Values estimated by a neural network for materials that may not exist.

formula & symmetry & functional & result \\
\hline
SiAlS4 & I4/mcm & ML-r²SCAN+rVV10 & D(E$_{F}$) with spin-orbit interaction 0.433 per eV per atom \\
ScAgAs$_{8}$S$_{15}$ & #62 & ML-r²SCAN+rVV10 and r²SCAN & integrated intensity of the strongest infrared absorption band 2462 km/mol \\
K$_{3}$VTe$_{2}$S$_{2}$ & #43 & ML-r²SCAN+rVV10 & average volume per atom 32.6 Å³/atom \\
CeNi$_{2}$Cu$_{2}$Al & #65 & ML-DFT-r2SCAN & 650 nm reflectance 62.3 % \\